Surrogate-model predictions

compound	theory	remark	work of separation [J/m²]
Fm-3m Fe3Al(100) on Fm-3m Li2S(111)	surrogate r²SCAN+rVV10	this method failed a lab check: work of separation	1.06
rhombohedral double perovskite Ba2BiSbO6(11-20)/tetragonal AlInAs2(112) [zincblende (110)] interface	surrogate r²SCAN+rVV10	-	1.13
CoAl(110) in contact with rock salt-type VN(110)	surrogate r²SCAN+rVV10	this method has passed no lab check, and failed one on pairs that react	3.58
orthorhombic NiGe(001)/body-centered cubic Li(110) interface	surrogate r²SCAN+rVV10	-	2.38
I4/mmm Sr3Ti2O7(001) on R-3m CuFeO2(01-12)	surrogate r²SCAN+rVV10	-	0.87
FeB-type ZrGe(010)/cubic antiperovskite K3OI(100) interface	surrogate r²SCAN+rVV10	this method failed a lab check: work of separation	1.85
MgCu2-type YPt2(110)/α-CaF2(110) interface	surrogate r²SCAN+rVV10	this method failed a lab check: work of separation	0.98
Sn(100) on N-ended Ta2N(11−21) (ε-Fe2N structure)	surrogate r²SCAN+rVV10	this method has passed no lab check, and failed one on pairs that react	1.09